ML-r²SCAN gives YCAt (C2/m, No. 12) a predicted band gap of 0.00 eV.
ML-r2SCAN+U and HSE06 predicts that CuPdO2 (I4_122, No. 98) has a static permittivity of 9.4.
ML-r²SCAN gives BaNiSi (Cmce, No. 64) a resistivity at 300 K of 66 μΩ cm.
ML-r2SCAN+rVV10 gives amorphous gallium-germanium-tellurium (7 at.% Ga, 3 at.% Ge and 90 at.% Te) (remark: a learned potential made the glass) a Young's modulus of 19.8 GPa.